Properties predicted by machine learning for real and hypothetical materials

formula & functional & remark & ideal work of separation (W$_{sep}$) [J m-2] \\
\hline
hexagonal MgTe(11$\bar{2}$0) on an orthorhombic GeAsSe(001) substrate & ML-r2SCAN+rVV10 & this method failed a lab check & 0.21 \\
Fm-3m BaF2(110) on F-43m BP(110) & ML-r2SCAN+rVV10 & this method failed a lab check & 0.23 \\
P-62m Yb3Si5(10-10) on Cmcm ScSi(001) & ML-r2SCAN+rVV10 & this method failed a lab check & 2.05 \\
R-3c InF3(10-14) on Pm-3m BaSnO3(100) & ML-r2SCAN+rVV10 & this method failed a lab check & 1.55 \\